Estimates, from a fitted model

For each compound: ML-estimated band gap [electron volts]; ML-estimated static dielectric constant
Ba3Al3Sb0.02P4.98: 1.8 14.7
Sr1.5Ba0.5ScSbO6: 3.9 19.3
Bi0.97Fe0.03F3: 3.6 30.8
Lu0.28Yb0.72TaO4 (I41/amd, tetragonal): 4.5 18.6
AuCl5Te8: 1.1 26.8
Ba0.06Sr0.94O: 5.5 15.5
Al0.5Sn0.5O2: 4.6 11.1
Mg6Rb9C8O24F5: 6.8 6.3
Sc2Li2Si2Ag2N6: 2.8 16.2
NaTm0.2Dy0.8S2 (R-3m, rhombohedral): 3.7 12.3
Cd0.4Mg0.6Te: 2.6 8.5
W3Na6Br2O11: 4.4 6.3
La2Li3B3O9: 6.3 12.6
SrS0.94Te0.06 (Fm-3m, cubic): 4.1 9.6
Rb2AgSbCl6: 2.7 11.4
Zn3YSmAsP3: 0.64 22.2